## MnCr2O4 (Pnma), (101) surface
ML-r2SCAN+U results
energy of filled surface states above the top of the valence band: 0.70 eV

## Rb3SbO4 (P2/c), (010) surface
ML-r2SCAN meta-GGA results
energy of filled surface states above the top of the valence band: 0.162 eV

## CsKNa8H10 (P31), (10-11) surface
ML-r2SCAN meta-GGA results
energy of filled surface states above the top of the valence band: 0.194 eV

## Ba<sub>2</sub>V<sub>2</sub>O<sub>7</sub>(O<sub>2</sub>) (C2/c), (110) surface
ML-r2SCAN meta-GGA results
energy of filled surface states above the top of the valence band: 0.235 eV

## ZnGaAlTiN<sub>4</sub>(10-1) surface (Pc)
ML-r2SCAN meta-GGA results
energy of filled surface states above the top of the valence band: 0.360 eV

## Hf<sub>2</sub>B<sub>2</sub>O<sub>7</sub>(001) surface (P4<sub>1</sub>2<sub>1</sub>2)
ML-r2SCAN meta-GGA results
energy of filled surface states above the top of the valence band: 0.57 eV

## ZnAgGeNO6 (C2), (021) surface
ML-r2SCAN meta-GGA results
energy of filled surface states above the top of the valence band: 0.374 eV

## CaGa2SiO6 (P-1), (10-2) surface
ML-r2SCAN meta-GGA results
energy of filled surface states above the top of the valence band: 0.539 eV

## C<sub>24</sub>H<sub>26</sub>Mn<sub>2</sub>N<sub>4</sub>Se<sub>10</sub>(-111) surface (P-1)
ML-r2SCAN+rVV10 results
energy of filled surface states above the top of the valence band: 0.201 eV

## Rb<sub>2</sub>KCoF<sub>6</sub>(011) surface (P2<sub>1</sub>/c)
ML-r2SCAN meta-GGA results
energy of filled surface states above the top of the valence band: 0.313 eV

## Bi3H12C8S4O (Pc), (100) surface
ML-r2SCAN meta-GGA results
energy of filled surface states above the top of the valence band: 0.221 eV

## BaV<sub>2</sub>O<sub>4</sub>As<sub>2</sub>(001) surface (Pnma)
ML-r2SCAN+U results
energy of filled surface states above the top of the valence band: 0.165 eV